A machine-learned model estimated all of the following values to approximate the stated functional; they are not calculations or measurements. Some random noise has been added.

With exchange and correlation described by surrogate HSE06, the complex binding energy (neutral defects, energy released on pairing) for As_{Ga}-As_{O} in IGZO (P2/m, ordered mixed crystal) is 2.21 eV.
Modelling Au (111) on Ta-terminated Ta2N (0001) with 13.5 atoms of Cl per square nanometre trapped beneath the film (remark: not checked against measurements) with surrogate r2SCAN, one finds that the relaxed separation work is 0.41 J m⁻².
For the Cu interstitial in the interfacial region of Lu3Si5/Ge (111) (remark: an idealized interface), the solute segregation energy (energy with the dopant at its preferred interface site less that with it in the semiconductor) expected from surrogate r2SCAN is -1.5 eV.
The short answer is that the surrogate HSE06 binding energy (neutral defects, energy cost of separating the pair) for Cd on Si's site next to vanadium on Si's site in beta-Si3N4 (P63/m) is 4.7 eV.
The surrogate HSE06 functional places the pairing energy for neutral pair from neutral constituents (positive means attraction) for P on O's site next to W on Al's site in α-Al2O3 (R-3c) at about 2.14 eV.
Density functional theory with surrogate r2SCAN+rVV10 puts the relaxed work of separation for a layer of Cr (110) on a substrate of rutile-structured GeO2 (110) with Si at 0.17 monolayer coverage sandwiched between them (remark: this method failed a lab check: a work of adhesion's change between two substrates) at 1.34 J m⁻².
Within surrogate r2SCAN, the interfacial dopant segregation energy for the Cl interstitial placed at the Rh-on-Si (111) interface (remark: an idealized interface) comes to about -3.2 eV.
